(0001)-oriented KPaO₃ surface (P3̄1c) / ML-r2SCAN meta-GGA / ionization potential (IP): 3.61 eV
Al4GeSb2Se (I-42m), (102) surface / ML-r2SCAN meta-GGA / ionization potential (IP): 5.11 eV
(0001)-oriented SrGe(BO₃)₂ surface (R3̄) / ML-r2SCAN meta-GGA / ionization potential (IP): 4.02 eV
Ba3Mg2O8 (Pca21), (302) surface / ML-r2SCAN meta-GGA / ionization potential (IP): 3.62 eV
LiHfNiAl (F-43m), (331) surface / ML-r2SCAN+rVV10 / ionization potential (IP): 3.57 eV
(001)-oriented K₂PdCl₄F₂ surface (I4/mmm) / ML-r2SCAN meta-GGA / ionization potential (IP): 6.77 eV
CaTiS3 (P1), (10-2) surface / ML-r2SCAN meta-GGA / ionization potential (IP): 6.10 eV
(111)-oriented palladium difluoride surface (Fm3̄m) / ML-r2SCAN+rVV10 / ionization potential (IP): 6.89 eV
(0001)-oriented AlSnO₃ surface (R3̄) / ML-r2SCAN meta-GGA / ionization potential (IP): 5.19 eV
(010)-oriented Ca₂W₃O₈ surface (P1̄) / ML-r2SCAN+U+rVV10 / ionization potential (IP): 4.38 eV
(0001)-oriented ScW₂N₅ surface (R32) / ML-r2SCAN meta-GGA / ionization potential (IP): 6.75 eV
(114)-oriented Ba₃Cd₂Sc₂As₂O₅ surface (I4/mmm) / ML-r2SCAN meta-GGA / ionization potential (IP): 2.90 eV
Fe3O3(PO4) (R3m), (11-20) surface / ML-r2SCAN+U+rVV10 / ionization potential (IP): 7.25 eV
(100)-oriented kesterite-type copper magnesium tin sulfide surface / ML-r2SCAN+rVV10 / ionization potential (IP): 5.39 eV
(101)-oriented lithium orthoarsenate surface (I4̄2m) / ML-r2SCAN meta-GGA / ionization potential (IP): 6.20 eV
(010)-oriented MgZn₃O₄ surface (Cm) / ML-r2SCAN meta-GGA / ionization potential (IP): 5.89 eV
(001)-oriented SiOSe surface (P2₁/c) / ML-r2SCAN+rVV10 / ionization potential (IP): 6.56 eV
(221)-oriented Na₂LiAlP₂ surface (Cmce) / ML-r2SCAN meta-GGA / ionization potential (IP): 3.82 eV
(0001)-oriented TlGeTe₃ surface (R3̄) / ML-r2SCAN meta-GGA / ionization potential (IP): 5.22 eV
(131)-oriented BaSc₂Br₈ surface (C2) / ML-r2SCAN meta-GGA / ionization potential (IP): 7.30 eV
(011)-oriented ZnGa₃SiN₅ surface (C222₁) / ML-r2SCAN meta-GGA / ionization potential (IP): 5.78 eV
(0001)-oriented Sr₈Zr₃Sb₄O₂₄ surface (P3̄m1) / ML-r2SCAN meta-GGA / ionization potential (IP): 5.16 eV
CuZnGaSe₂(SSe₄) (Cc), (010) face / ML-r2SCAN meta-GGA / ionization potential (IP): 5.25 eV
Rb2LiLaAs2 (P-4m2), (001) surface / ML-r2SCAN+rVV10 / ionization potential (IP): 1.78 eV
(111)-oriented orthorhombic SnCd₂O₄ surface / ML-r2SCAN meta-GGA / ionization potential (IP): 6.07 eV
(011̄2)-oriented SrCaO₂ surface (R3̄m) / ML-r2SCAN+rVV10 / ionization potential (IP): 3.73 eV
CaGa2Se4 (R-3m), (0001) surface / ML-r2SCAN+rVV10 / ionization potential (IP): 5.31 eV
(010)-oriented iron(III) arsenate surface (Cmmm) / ML-r2SCAN meta-GGA / ionization potential (IP): 7.63 eV
(201̄)-oriented Ag₂HfSe₃ surface (C2/m) / ML-r2SCAN meta-GGA / ionization potential (IP): 5.57 eV
(101̄0)-oriented Ga₃O₃N surface (R3̄m) / ML-r2SCAN+rVV10 / ionization potential (IP): 6.64 eV
Na2TeCl6 (R-3), (2-1-13) surface / ML-r2SCAN+rVV10 / ionization potential (IP): 7.04 eV
(101̄1)-oriented GaNb₃O₆ surface (R3̄) / ML-r2SCAN+rVV10 / ionization potential (IP): 4.71 eV